Estimates, from a fitted model

For each compound: ML-estimated Debye temperature [K]; ML-estimated thermal conductivity [W/(m K)]
Mn<sub>2</sub>ScGe<sub>2</sub>: 386, 6.5
Lu2RuGa8: 291, 26
SrMnWO6: 378, 3.1
Ca<sub>2</sub>BaAs<sub>2</sub>: 247, 3.0
Bi<sub>1.64</sub>Pb<sub>0.36</sub>Pd: 149, 16
RhMgPr<sub>4</sub>: 172, 0.72
Re<sub>0.94</sub>Ru<sub>0.06</sub>: 412, 40
Ta<sub>0.9</sub>Nb<sub>0.1</sub>C: 608, 46